Does anyone have the ML-estimated thermal conductivity of Ag$_{5}$YSe$_{4}$ handy?
It's 0.428 W m⁻¹ K⁻¹.

For the model, La4Mo2O11 gets an ML-estimated volume per atom of 15.39 Å³/atom.

It is well established that the ML-estimated band-gap energy of Y$_{0.95}$B$_{0.05}$O$_{2}$H is 4.87 electron-volts.

CuC$_{0.99}$S$_{0.99}$O$_{0.99}$I$_{0.01}$ is described by an ML-estimated band gap of 3.16 eV.